Estimates for ideal, clean interfaces

Task: estimate the ML-estimated r2SCAN+rVV10 result for R-3m PtCoO2(0001) on P63/mmc Pm(0001).
Answer: interface separation energy 5.77 J/m^2

Q: What does ML-estimated r2SCAN+rVV10 give for Th$_{3}$P$_{4}$(110) covered by CuAlTe$_{2}$(110)?
A: The interface separation energy is 1.16 J/m^2.